Machine-learning estimates, not calculations

[ML-estimated HSE06] diamond cubic silicon [Fd-3m, No. 227], vacancy–Cr complex (V_Si–Cr_i): association energy (p-type limit, EF = Ev, > 0 is attractive) = 1.76 eV